These calculated values have been blurred a little, so none is exact.

We report the approximate r2SCAN with HSE06 band edges Schottky barrier height for holes for Ti₂In₅/6H-SiC(0001) (remark: this method failed its lab check) as about 1.7 eV.
Method: approximate r2SCAN with HSE06 band edges; property: Schottky barrier height for holes; structure: nickel triphosphide/β-Ga₂O₃(100) (remark: this method failed its lab check); value: 3.1 eV.
Here the Schottky barrier height for holes for hexagonal YCuO₂(10-10) with a C49 zirconium disilicide (010) overlayer (remark: this method failed a lab check: a barrier's change between two metals on one substrate) is given by approximate r2SCAN+rVV10 with HSE06 band edges as 2.4 eV.
The ΔE_v (hole barrier) obtained with approximate r2SCAN with hybrid band edges for amorphous Dy0.9Al0.1O0.91N0.39 on GaN (remark: a learned potential made the glass; 4f levels left out) is -0.64 eV.
The value we adopt for the approximate r2SCAN+rVV10 with HSE06 band edges Schottky barrier height for holes of tetragonal tin monoxide (001) with a cubic ytterbium(100) overlayer (remark: this method failed a lab check: a barrier's change between two metals on one substrate) is about 0.3 eV.
We consider erbium arsenide/germanium(111) (remark: this method failed its lab check; 4f levels left out), for which the approximate r2SCAN with HSE06 band edges Schottky barrier height for holes is about 0.41 eV.
The approximate r2SCAN with HSE06 band edges functional places the Schottky barrier height for holes for hafnium disilicide/silicon(100), with segregated H (remark: this method failed its lab check) at about 0.92 eV.
At the approximate r2SCAN with HSE06 band edges level, the Schottky barrier height for holes for NiAl on ZnO(000-1) (remark: this method failed its lab check) is 2.7 eV.
The entry for tetragonal iron trigallide (001) with a cubic iridium(100) overlayer (remark: this method failed a lab check: a barrier's change between two metals on one substrate) records the approximate r2SCAN+rVV10 with HSE06 band edges Schottky barrier height for holes as about 0.3 eV.
The predicted Schottky barrier height for holes for scandium monosilicide/silicon(111), with segregated Hf (remark: this method failed its lab check), using approximate r2SCAN with HSE06 band edges, is about 0.78 eV.
The Schottky barrier height for holes that approximate r2SCAN+rVV10 with HSE06 band edges assigns to P4/mbm Hf3Si2(100) on P63mc CdS(11-20) (remark: this method failed a lab check: a barrier's change between two metals on one substrate) is about 2.76 eV.
At the approximate r2SCAN with hybrid band edges level, the ΔE_v (hole barrier) for the InGaAs₂–a-B₀.₉Ti₀.₁O₁.₅₅ interface (remark: a learned potential made the glass; this method failed its lab check) is about 3.64 eV.
For Pm-3m SrHg(100) on I-42d CuAlTe2(001) (remark: this method failed a lab check: a barrier's change between two metals on one substrate), we find the approximate r2SCAN+rVV10 with HSE06 band edges Schottky barrier height for holes to be about 1.05 eV.
This section concerns Pm-3n Nb3Ge(111) on R-3m YOF(0001) (remark: this method failed a lab check: a barrier's change between two metals on one substrate), whose Schottky barrier height for holes in approximate r2SCAN+rVV10 with HSE06 band edges is 4.63 eV.
Checked the approximate r2SCAN+rVV10 with HSE06 band edges Schottky barrier height for holes for MoSi2-type OsAl₂(001) with a NaTl-type LiGa(111) overlayer (remark: this method failed a lab check: a barrier's change between two metals on one substrate) and got about 0.5 eV.
Estimated ΔE_v (hole barrier) for amorphous Lu0.6Zr0.4O1.7 on GaN (remark: a learned potential made the glass) (approximate r2SCAN with hybrid band edges): about 1.72 eV.
Checked the approximate r2SCAN with HSE06 band edges Schottky barrier height for holes for PtIn₂/gallium nitride (000-1) (remark: this method failed its lab check) and got 1.22 eV.
